## amorphous Si78Al11B11 oxynitride with 6% N
ML-r²SCAN+rVV10 results
remark: a learned potential made the glass
average number of nearest neighbors per cation: 3.88

## amorphous 63.4SiO₂·22In₂O₃·14.6ZnO
ML-r²SCAN+rVV10 results
remark: a learned potential made the glass
average number of nearest neighbors per cation: 4.56

## amorphous 55TeO₂·17Nb₂O₅·28.1MgO
ML-r²SCAN+rVV10 results
remark: a learned potential made the glass
average number of nearest neighbors per cation: 4.74

## a-Al₀.₆₅Si₀.₂₂B₀.₁₃O₁.₂₁₁N₀.₂₆₆
ML-r²SCAN+rVV10 results
remark: a learned potential made the glass
average number of nearest neighbors per cation: 4.17

## amorphous 66.7ZrO₂·18Sc₂O₃·15.3Ga₂O₃
ML-r²SCAN+rVV10 results
remark: a learned potential made the glass
average number of nearest neighbors per cation: 5.93

## amorphous 67.6Al₂O₃·22.9Nb₂O₅·9.5SrO
ML-r²SCAN+rVV10 results
remark: a learned potential made the glass
average number of nearest neighbors per cation: 5.03

## a-Ta₀.₉₁La₀.₀₅Ge₀.₀₄O₁.₅₉₁N₀.₅₅₉
ML-r²SCAN+rVV10 results
remark: a learned potential made the glass
average number of nearest neighbors per cation: 5.54

## amorphous Si48Al38Co14 oxide
ML-r²SCAN+rVV10 results
remark: a learned potential made the glass
average number of nearest neighbors per cation: 4.19

## amorphous 60.5SiO₂·23.3SrO·10.5B₂O₃·5.8Na₂O
ML-r²SCAN+rVV10 results
remark: a learned potential made the glass
average number of nearest neighbors per cation: 4.51

## a-Hf₀.₅₃Ti₀.₂₈Y₀.₁₉O₁.₂₇N₀.₄₂₃
ML-r²SCAN+rVV10 results
remark: a learned potential made the glass
average number of nearest neighbors per cation: 5.95

## amorphous Hf61Ba27Sn12 oxide
ML-r²SCAN+rVV10 results
remark: a learned potential made the glass
average number of nearest neighbors per cation: 6.34

## amorphous 50TiO₂·50SrO
ML-r²SCAN+rVV10 results
remark: a learned potential made the glass
average number of nearest neighbors per cation: 6.06